{"compound": "pyrite CoS2", "system": "interchange of one Co atom and one S atom, charge: 0", "method": "ML-r²SCAN", "total energy change on exchanging the positions of two nearby atoms [eV]": 6.28}
{"compound": "In2 O7 Ti2", "space_group": "Fd-3m", "system": "interchange of one Ti atom and one In atom, charge: 0", "method": "ML-r²SCAN", "total energy change on exchanging the positions of two nearby atoms [eV]": 1.17}